ML estimates for materials that may not exist

With ML-r2SCAN, we obtain for glassy Si19P10La3.2O67.8 (remark: a learned potential made the glass) a static dielectric constant of 5.35.